According to ML-r2SCAN with HSE06 band edges, antisite Sb on the Al sublattice (Sb(Al)) in Al7InSb8 (F-43m) (optimal growth conditions for forming the defect) (remark: further charges may be stable) has a ΔHf (EF = E_VBM + Eg/2) of 1.5 eV.

According to ML-r2SCAN+rVV10 with HSE06 band edges, an O-on-P substitution (O(P)) in SiP2 (Pbam) (optimal growth conditions for forming the defect) (remark: further charges may be stable) has a ΔHf (EF = E_VBM + Eg/2) of 2.4 eV.

According to ML-r2SCAN+rVV10 with HSE06 band edges, a F-on-Te substitution (F(Te)) in AgLaCaTe3 (P2_1/m) (optimal growth conditions for forming the defect) (remark: further charges may be stable) has a ΔHf (EF = E_VBM + Eg/2) of 1.8 eV.

At the ML-r2SCAN+rVV10 with HSE06 band edges level, a Ca-on-Zn substitution (Ca(Zn)) in SnZnAg2S4 (I-4) (optimal growth conditions for forming the defect) (remark: further charges may be stable) shows a ΔHf (EF = E_VBM + Eg/2) of 0.8 eV.